Estimates from a network trained on simulations for real and hypothetical materials

At the ML-r2SCAN+rVV10 level, MoTe₂ monolayer/NbN(100) shows an ideal work of separation (unrelaxed) of 1.15 J m-2.
According to ML-r2SCAN+rVV10, monolayer PdS2 on NiSi2(110) has an ideal work of separation (unrelaxed) of 0.71 J m-2.
At the ML-r2SCAN+rVV10 level, WSi₂N₄ monolayer/Pb(110) shows an ideal work of separation (unrelaxed) of 0.29 J m-2.
At the ML-r2SCAN+rVV10 level, arsenene monolayer/Ag(111) shows an ideal work of separation (unrelaxed) of 0.83 J m-2.
According to ML-r2SCAN+rVV10, Sb₂Te₃ monolayer/Td-WTe₂ has an ideal work of separation (unrelaxed) of 0.26 J m-2.
At the ML-r2SCAN+rVV10 level, monolayer BiOI on Pt(111) shows an ideal work of separation (unrelaxed) of 0.61 J m-2.
At the ML-r2SCAN+rVV10 level, monolayer ZrS2 on Ta2Se shows an ideal work of separation (unrelaxed) of 0.43 J m-2.
At the ML-r2SCAN+rVV10 level, GaTe monolayer/Sc(0001) shows an ideal work of separation (unrelaxed) of 2.90 J m-2.
According to ML-r2SCAN+rVV10, monolayer h-BN on CoSi2(111) has an ideal work of separation (unrelaxed) of 0.29 J m-2.
According to ML-r2SCAN+rVV10, HfSe₂ monolayer/Ta(100) has an ideal work of separation (unrelaxed) of 2.21 J m-2.
At the ML-r2SCAN+rVV10 level, SnS monolayer/Pb(110) shows an ideal work of separation (unrelaxed) of 0.48 J m-2.
According to ML-r2SCAN+rVV10, PdSe₂ monolayer/TaS₂ has an ideal work of separation (unrelaxed) of 0.31 J m-2.
At the ML-r2SCAN+rVV10 level, h-BN monolayer/Pt(111) shows an ideal work of separation (unrelaxed) of 0.49 J m-2.
According to ML-r2SCAN+rVV10, WS₂ monolayer/Bi(01-12) has an ideal work of separation (unrelaxed) of 0.34 J m-2.
According to ML-r2SCAN+rVV10, BiOBr monolayer/Ni(100) has an ideal work of separation (unrelaxed) of 0.70 J m-2.
According to ML-r2SCAN+rVV10, ZrSe₂ monolayer/TiN(100) has an ideal work of separation (unrelaxed) of 1.00 J m-2.
At the ML-r2SCAN+rVV10 level, monolayer MoTe2 on Pd(111) shows an ideal work of separation (unrelaxed) of 1.59 J m-2.
According to ML-r2SCAN+rVV10, α-In₂Se₃ monolayer (octahedral In down)/Ga(010) has an ideal work of separation (unrelaxed) of 1.82 J m-2.
According to ML-r2SCAN+rVV10, InSe monolayer/IrO₂(110) has an ideal work of separation (unrelaxed) of 0.65 J m-2.
At the ML-r2SCAN+rVV10 level, ZrS₂ monolayer/NbS₂ shows an ideal work of separation (unrelaxed) of 0.26 J m-2.
At the ML-r2SCAN+rVV10 level, monolayer WSSe (S side down) on NiAl(110) shows an ideal work of separation (unrelaxed) of 0.65 J m-2.
At the ML-r2SCAN+rVV10 level, PtTe₂ monolayer/Pt(110) shows an ideal work of separation (unrelaxed) of 2.17 J m-2.
At the ML-r2SCAN+rVV10 level, WSSe monolayer (S side down)/VTe₂ shows an ideal work of separation (unrelaxed) of 0.29 J m-2.
At the ML-r2SCAN+rVV10 level, GeSe monolayer/graphite shows an ideal work of separation (unrelaxed) of 0.37 J m-2.